Machine-learning estimates, not calculations

formula; space group; case; method; remark; result
wurtzite GaN; P63mc; La atom occupying a Ga site paired with substitutional N on the Ga sublattice; ML-predicted HSE06; shallow levels aren't counted; 0/-1 level below the conduction band minimum 0.62 eV
4H-SiC; -; nearest-neighbor pair of a silicon interstitial and substitutional magnesium on the silicon sublattice; surrogate HSE06; -; binding energy (positive if they attract) (between neutral defects) 5.52 eV
Al2O3; C2/m; interstitial Ta diffusion, θ-phase, charge 0; estimated HSE06; -; long-range migration barrier 0.79 eV
hafnon, HfSiO4; -; Ge substituting for Hf directly beside As substituting for Si; ML-predicted HSE06; -; binding energy of the pair in charge state -1 0.74 eV